Surrogate-model predictions

ML-HSE06 run on HfZrO4 in Pc, Mg_Hf–Ca_Hf center, compositionally ordered alloy finished: Eb (isolated defects minus complex) for (Ca_Hf–Mg_Hf)⁺¹ formed from Ca_Hf⁰ + Mg_Hf⁺¹ = 1.23 eV
estimated HSE06 run on wurtzite GaN in P63mc, Mn on Ga's site next to Mn on Ga's site finished: Eb (isolated defects minus complex) for (Mn_Ga–Mn_Ga)⁰ formed from Mn_Ga⁰ + Mn_Ga⁰ = 0.56 eV
ML-HSE06 run on rhombohedral perovskite LaAlO3, W_La–In_Al center finished: Eb (isolated defects minus complex) for (In_Al–W_La)⁻³ formed from In_Al⁰ + W_La⁻² + e⁻ = 0.37 eV
ML-estimated HSE06 run on zinc blende GaSb, H_i–Fe_i center finished: Eb (isolated defects minus complex) for n-type limit, EF = Ec = 0.43 eV
ML-HSE06 run on β-Ga2O3, Zr_Ga–Nb_Ga center finished: Eb (isolated defects minus complex) for (Nb_Ga–Zr_Ga)⁺³ formed from Nb_Ga⁺² + Zr_Ga⁺¹ = -0.58 eV
ML-estimated HSE06 run on InGaZnO4 in P2/m, V_In–Y_Zn center, compositionally ordered alloy finished: Eb (isolated defects minus complex) for (Y_Zn–V_In)⁻² formed from Y_Zn⁺¹ + V_In⁻³ = 1.17 eV
estimated HSE06 run on monoclinic HfO2 in P21/c, Y on Hf's site next to interstitial O finished: Eb (isolated defects minus complex) for (Y_Hf–O_i)⁻¹ formed from Y_Hf⁻¹ + O_i⁰ = 0.34 eV
ML-HSE06 run on zinc blende GaP in F-43m, Li_i–Mg_Ga center finished: Eb (isolated defects minus complex) for p-type limit, EF = Ev = 0.47 eV
ML-estimated HSE06 run on 2H-MoS2 in P63/mmc, Fe on Mo's site next to In on Mo's site finished: Eb (isolated defects minus complex) for (Fe_Mo–In_Mo)⁻² formed from Fe_Mo⁰ + In_Mo⁻² = -0.08 eV
ML-HSE06 run on CuAu-I ordered InGaAs2 in P-4m2, Ga_i–W_In center, compositionally ordered alloy finished: Eb (isolated defects minus complex) for (W_In–Ga_i)⁰ formed from W_In⁺¹ + Ga_i⁺¹ + 2 e⁻ = 0.67 eV
surrogate HSE06 run on BN in F-43m, O on N's site next to interstitial Be finished: Eb (isolated defects minus complex) for (O_N–Be_i)⁺¹ formed from O_N⁺¹ + Be_i⁰ = 1.21 eV
ML-predicted HSE06 run on beta-Si3N4, Si_N–As_Si center finished: Eb (isolated defects minus complex) for (As_Si–Si_N)⁻⁴ formed from As_Si⁻³ + Si_N⁻¹ = 2.18 eV
ML-estimated HSE06 run on theta-Al2O3 in C2/m, vanadium interstitial defect adjacent to a H interstitial defect finished: Eb (isolated defects minus complex) for (H_i–vanadium_i)⁻¹ formed from H_i⁻¹ + vanadium_i⁰ = 0.54 eV
surrogate HSE06 run on rutile SnO2 in P42/mnm, Sr_Sn–Ga_Sn center finished: Eb (isolated defects minus complex) for (Ga_Sn–Sr_Sn)⁺¹ formed from Ga_Sn⁺¹ + Sr_Sn⁰ = 1.38 eV
estimated HSE06 run on diamond (C), W_C–P_C center finished: Eb (isolated defects minus complex) for (P_C–W_C)⁰ formed from P_C⁰ + W_C⁰ = 1.35 eV
surrogate HSE06 run on zinc-blende ZnS in F-43m, Ag on Zn's site next to Te on S's site finished: Eb (isolated defects minus complex) for neutral pair from neutral constituents = 0.47 eV
surrogate HSE06 run on alpha-quartz SiO2 in P3221, Na_i–As_Si center finished: Eb (isolated defects minus complex) for (As_Si–Na_i)⁺² formed from As_Si⁺¹ + Na_i⁺¹ = -1.27 eV
ML-predicted HSE06 run on diamond cubic Si, N_i–Co_i center finished: Eb (isolated defects minus complex) for n-type limit, EF = Ec = 1.51 eV
ML-estimated HSE06 run on CaF2 in Fm-3m, Sc_Ca–Al_Ca center finished: Eb (isolated defects minus complex) for (Al_Ca–Sc_Ca)⁰ formed from Al_Ca⁰ + Sc_Ca⁰ = 0.99 eV
estimated HSE06 run on zinc blende SiGe, N_Si–Mg_Si center, compositionally ordered alloy finished: Eb (isolated defects minus complex) for (Mg_Si–N_Si)⁰ formed from Mg_Si⁻¹ + N_Si⁺¹ = 0.87 eV
ML-HSE06 run on wurtzite ZnO in P63mc, Y_Zn–F_O center finished: Eb (isolated defects minus complex) for (F_O–Y_Zn)⁺² formed from F_O⁺¹ + Y_Zn⁺¹ = -0.54 eV
surrogate HSE06 run on α-SnO, Fe_i–W_Sn center finished: Eb (isolated defects minus complex) for neutral pair from neutral constituents = 0.45 eV
surrogate HSE06 run on zinc blende GaAs in F-43m, Co_i–Sn_Ga center finished: Eb (isolated defects minus complex) for neutral pair from neutral constituents = -0.15 eV
ML-HSE06 run on 4H-SiC, O_C–Cr_C center finished: Eb (isolated defects minus complex) for p-type limit, EF = Ev = -1.21 eV
ML-predicted HSE06 run on 2H-WSe2 in P63/mmc, Cl_Se–Ba_W center finished: Eb (isolated defects minus complex) for (Ba_W–Cl_Se)⁻³ formed from Ba_W⁻³ + Cl_Se⁰ = 1.63 eV
ML-predicted HSE06 run on monoclinic ZrO2 in P21/c, F_i–S_O center finished: Eb (isolated defects minus complex) for (S_O–F_i)⁺⁶ formed from S_O⁺⁶ + F_i⁰ = 1.59 eV
ML-estimated HSE06 run on w-AlN, In_Al–Ga_Al center finished: Eb (isolated defects minus complex) for p-type limit, EF = Ev = -0.01 eV
ML-predicted HSE06 run on bixbyite In2O3, N_i–Li_In center finished: Eb (isolated defects minus complex) for (Li_In–N_i)⁺¹ formed from Li_In⁻¹ + N_i⁺² = 3.33 eV
ML-predicted HSE06 run on hexagonal La2O3 in P-3m1, P_O–Hf_La center finished: Eb (isolated defects minus complex) for (Hf_La–P_O)⁰ formed from Hf_La⁺¹ + P_O⁻¹ = 0.88 eV
ML-HSE06 run on bixbyite Sc2O3, Ta_Sc–Sn_Sc center finished: Eb (isolated defects minus complex) for neutral pair from neutral constituents = 1.51 eV
ML-predicted HSE06 run on zinc blende AlAs, K_i–C_As center finished: Eb (isolated defects minus complex) for (C_As–K_i)⁰ formed from C_As⁻¹ + K_i⁺¹ = 0.44 eV
ML-HSE06 run on tetragonal SrTiO3 in I4/mcm, Zn_Sr–La_Ti center finished: Eb (isolated defects minus complex) for neutral pair from neutral constituents = 0.62 eV